Mg8Cd2SeS9 (P3m1), (10-10) surface by ML-DFT (r2SCAN) -> ionization potential (IP) 5.97 eV
BaYAuTe2Se (Cmcm) by ML-r2SCAN+rVV10 -> CBM effective mass 0.58 m_0
LiIn5S8 (F-43m), S on the In site (S_In) by ML-r2SCAN with HSE06 band edges (remark: further charges may be stable) -> (+/0) CTL above the VBM 1.18 eV
RhSi on Cd2SeTe(110) by ML-DFT (r2SCAN) -> interfacial energy 1.28 J m-2
cubic RbF(100)/hexagonal MoTe2(0001) by ML-r2SCAN+rVV10 with HSE06 band edges -> VBO (RbF − MoTe2) -2.63 eV
Cd3BeS4 (I-42m), Al on the Cd site (Al_Cd), at the defect's most favorable μ limit by ML-r2SCAN with HSE06 band edges (remark: further charges may be stable) -> formation energy ΔEf with the Fermi level at the center of the bandgap -0.51 eV
Ca2SnGeN4 (Pc), (010) slab by ML-r2SCAN+rVV10 -> ionization potential (IP) 4.01 eV
LuY3Ti4O14 (Cm) by ML-DFT (r2SCAN) -> CBM effective mass 2.11 m_0